Approximate values from a learned model for possibly hypothetical materials

ML-r²SCAN+rVV10 with HSE06 band edges predicts that the PdGa(100) [P2₁3]/BeO(101̄0) [P6₃mc] interface (remark: this method failed a lab check) has an n-SBH of 5.09 eV. ML-r2SCAN meta-GGA gives the (210) surface of Mo3Si [Pm-3n] a S adsorption energy (r2SCAN) of -2.79 eV. ML-r²SCAN+D3 gives a-Si₀.₁₆Te₀.₇₁Se₀.₁₃ (remark: a learned potential made the glass) a ΔEf of 0.02 eV/atom. ML-r²SCAN+rVV10 with HSE06 band edges gives the TiC(100)–1L Bi₂Te₃ interface (remark: this method failed a lab check) an n-SBH of -0.48 eV. ML-r2SCAN meta-GGA predicts that orthorhombic Ba1 Ga3 Sr2 [Pmm2] has a predicted bandgap of 0.00 eV. ML-r²SCAN+rVV10 predicts that monoclinic H15 I1 N2 O4 S15 [Cc] has an average electron effective mass of 6.5 m_e. ML-r²SCAN+rVV10 with HSE06 band edges gives SrZn₂P₂(0001) [P3̄m1] on CeO₂(111) [Fm3̄m] a VBM of the film relative to the substrate of 2.62 eV. ML-r2SCAN meta-GGA predicts that rhombohedral In2 Mg1 O6 Sn1 [R3] has an αV/3 at room temperature of 6.9 ppm/K. ML-r2SCAN meta-GGA predicts that amorphous Fe₀.₃₈Ca₀.₃₅Cr₀.₂₂C₀.₀₅ alloy (remark: a learned potential made the glass; the modulus is about 15% above a fully relaxed glass's) has a modulus of elasticity in tension of 41.6 GPa. ML-HSE06 hybrid DFT gives a vacant P site in monoclinic As1 Ge2 P3 Zn2 [C2] (remark: further charges may be stable) a (+/0) level relative to the valence band maximum of 0.49 eV. ML-r²SCAN+rVV10 gives the TiN(100)–1L ZrS₂ interface an unrelaxed interfacial cleavage energy of 1.13 J/m2. ML-r2SCAN meta-GGA gives an AuGa₂/CdTe(001) Schottky junction an interface energy E_int of 0.53 J/m2. ML-GW (G0W0@HSE06) gives BaY2Te4 [Pnma] a predicted bandgap of 1.98 eV. ML-r2SCAN meta-GGA predicts that hexagonal Lu3 Th1 [P6₃/mmc] has a K0 of 47.2 GPa. ML-r2SCAN meta-GGA gives rhombohedral Al4 Ga3 [R3̄m] a predicted bandgap of 0.00 eV. ML-r²SCAN+rVV10 predicts that a-Ge₀.₁₁Te₀.₃₈Se₀.₅₁ (remark: a learned potential made the glass) has an energy of formation of 0.00 eV/atom. ML-r2SCAN meta-GGA gives a-Al₂O₃ covered by Y₃Sr (remark: a learned potential made the glass; this method failed a lab check) an effective metal work function of 3.29 eV. ML-HSE06 hybrid DFT predicts that tetragonal S4 Te1 Zn5 (001) [I4̄m2] (from the bulk band edges) has an E_vac − E_VBM of 5.58 eV. ML-r²SCAN+rVV10 with HSE06 band edges gives I4/mcm Fe2B(101) on F-43m AlSb(110) (remark: this method failed a lab check) an n-SBH of 0.95 eV. ML-r2SCAN meta-GGA predicts that ScSe on CdTe(001) has an interface energy E_int of -0.21 J/m2. an ML model of the study of adsorption in HSE06 (starting from r²SCAN's structures) predicts that triclinic Mo6 Te8 V1 (011) [P1̄] has an adsorption energy E_ads of H at the HSE06 level of 0.19 eV. ML-r²SCAN+rVV10 gives a-HfZrLaOxNy (Hf:Zr:La = 53:30:17, O:N = 73:27) (remark: a learned potential made the glass) a modulus of elasticity in tension of 135 GPa. ML-r²SCAN+rVV10 with HSE06 band edges gives Cu₂CdGeSe₄(103) [I4̄2m] on ThO₂(111) [Fm3̄m] a VBM of the film relative to the substrate of 2.34 eV. ML-r²SCAN+U gives Na2NiHfO4 [P2/c] an average electron effective mass of 4.9 m_e. ML-r2SCAN meta-GGA gives a dilute Pt solute in Mo [Im-3m] an E_sol relative to the pure solute element of 0.33 eV. ML-HSE06 hybrid DFT gives a Fe substitutional on Zn in tetragonal Cu₂ZnSiS₄ (CZSiS) [I4̄2m] (remark: further charges may be stable) a (0/−) level relative to the valence band maximum of 2.15 eV. ML-r2SCAN meta-GGA predicts that the (100) surface of CaY2HfSe6 [C2/m] (from the bulk band edges) has an E_vac − E_VBM of 4.49 eV. ML-r²SCAN with hybrid band edges predicts that amorphous Ga0.8Al0.2O1.5 on monolayer MoSe2 (remark: a learned potential made the glass; this method failed a lab check) has a conduction-band offset ΔEc (insulator minus the semiconductor) of 0.01 eV. ML-r²SCAN+rVV10 with HSE06 band edges gives the KCl(001)/Al(001) interface an n-SBH of 3.18 eV. ML-r²SCAN+rVV10 gives P-3m1 ZrSe2(0001) on Pm-3m ScPd3(100) (remark: this method failed a lab check) a work of interfacial separation of 1.54 J/m2. ML-r2SCAN meta-GGA predicts that tetragonal Pt9 Rh1 Sc2 (211) [P4/mmm] has a workfunction of 4.82 eV. ML-r2SCAN meta-GGA predicts that monoclinic Cu1 F1 O4 V1 Zn1 [C2/c] has a ΔEf of -1.99 eV/atom.